A fitted model's guesses for real and hypothetical materials

With ML-r2SCAN+rVV10, we obtain for Tb4TiHSBr7 (C2/c) a hole density of states mass of 7.1 m_e.
With ML-r²SCAN, we obtain for GaTaO₃ (gallium tantalum oxide) (No. 12) a hole density of states mass of 3.60 m_e.
Calculations on Ba₂LuUO₆ (barium lutetium uranium oxide) (No. 225) with ML-r2SCAN+U yield a hole density of states mass of 33.2 m_e.
With ML-r2SCAN+rVV10, we obtain for C₂₂H₂₄Cl₆O₁₂Zn₂ (No. 2) a hole density of states mass of 8.3 m_e.
Calculations on Cs2NaTiBr6 (Immm) with ML-r2SCAN+U+rVV10 yield a hole density of states mass of 5.0 m_e.
Calculations on Ba₄Ge₅Te₁₀As₈ (No. 160) with ML-r2SCAN+rVV10 yield a hole density of states mass of 1.80 m_e.
With ML-r²SCAN, we obtain for Ra₃AlF₉ (radium aluminum fluoride) (No. 62) a hole density of states mass of 16.7 m_e.
Calculations on C₁₃H₁₁Cl₂SrO₄ (No. 2) with ML-r2SCAN+rVV10 yield a hole density of states mass of 7.9 m_e.
With ML-r²SCAN, we obtain for BaY₃U₃S₁₆ (barium yttrium uranium sulfide) (No. 4) a hole density of states mass of 6.4 m_e.
With ML-r²SCAN, we obtain for AcAgGe₂S₆ (No. 99) a hole density of states mass of 3.54 m_e.
Calculations on Mg₂SrIrS₆ (magnesium strontium iridium sulfide) (No. 14) with ML-r2SCAN+U yield a hole density of states mass of 2.68 m_e.
With ML-r2SCAN+rVV10, we obtain for Sr₃Ce₂HfAs₆ (strontium cerium hafnium arsenide) (No. 12) a hole density of states mass of 1.46 m_e.